compound	symmetry	system	method	result
LuHfSi	P4/nmm, no. 129	(001)-oriented surface	ML-RPBE	Ead of O using RPBE -1.71 eV
Sr3Al(BO3)3	R-3, no. 148	(0001)-oriented surface	an ML model of the study of adsorption in HSE06+D4 (starting from r2SCAN's structures)	adsorption energy of fluorine from HSE06 with the D4 dispersion correction 0.87 eV